Estimated by a model fitted to DFT

{"compound": "cubic GaSb(110) on rhombohedral LiRhO2(10-14)", "method": "ML-r²SCAN+rVV10", "work of separation [J/m²]": 0.96}
{"compound": "P63/mmc Ta2AlC(0001) on Cmcm KCuO2(110)", "method": "ML-r²SCAN+rVV10", "remark": "this method failed a lab check: work of separation", "work of separation [J/m²]": 2.29}
{"compound": "cubic Ni(110) on hexagonal Lu(10-10)", "method": "ML-r²SCAN+rVV10", "work of separation [J/m²]": 4.57}
{"compound": "trigonal Ta2C(10-10) on tetragonal Ba3In2O6(001)", "method": "ML-r²SCAN+rVV10", "remark": "this method failed a lab check: work of separation", "work of separation [J/m²]": 2.16}
{"compound": "Pb(001)/LaInO3(100) (orthorhombic perovskite type) stack", "method": "ML-r²SCAN+rVV10", "remark": "this method failed a lab check: a work of adhesion's change between two substrates", "work of separation [J/m²]": 0.64}
{"compound": "R-3c LaCuO3(01-12) on P6322 Ni3N(0001)", "method": "ML-r²SCAN+rVV10", "work of separation [J/m²]": 3.82}
{"compound": "cubic ZrN(100) on cubic GeTe(100)", "method": "ML-r²SCAN+rVV10", "remark": "this method failed a lab check: work of separation", "work of separation [J/m²]": 1.06}
{"compound": "orthorhombic Nb3B4(001) on rhombohedral YOF(0001)", "method": "ML-r²SCAN+rVV10", "remark": "this method failed a lab check: work of separation", "work of separation [J/m²]": 0.99}
{"compound": "monoclinic NbTe2(20-1) on rhombohedral ZnPdF6(01-12)", "method": "ML-r²SCAN+rVV10", "remark": "this method failed a lab check: work of separation", "work of separation [J/m²]": 0.53}
{"compound": "AgMg(110) on Sc2Si2O7(110) (thortveitite structure)", "method": "ML-r²SCAN+rVV10", "remark": "this method failed a lab check: a work of adhesion's change between two substrates", "work of separation [J/m²]": 0.94}
{"compound": "Fd-3m MgAl2O4(100) on Fm-3m MgSe(100)", "method": "ML-r²SCAN+rVV10", "work of separation [J/m²]": 1.66}
{"compound": "Pm-3m MgPd(110) on F-43m TaRuSb(110)", "method": "ML-r²SCAN+rVV10", "remark": "this method failed a lab check: work of separation", "work of separation [J/m²]": 2.98}
{"compound": "cubic Y2Ti2O7(110) on cubic PbF2(110)", "method": "ML-r²SCAN+rVV10", "work of separation [J/m²]": 0.71}
{"compound": "cubic TbHg(110) on orthorhombic ZrGe2(010)", "method": "ML-r²SCAN+rVV10", "work of separation [J/m²]": 2.45}
{"compound": "cubic ScNi2(111) on monoclinic Ni3Sn4(001)", "method": "ML-r²SCAN+rVV10", "work of separation [J/m²]": 2.98}
{"compound": "hexagonal WN(0001) on hexagonal CuS(0001)", "method": "ML-r²SCAN+rVV10", "work of separation [J/m²]": 3.21}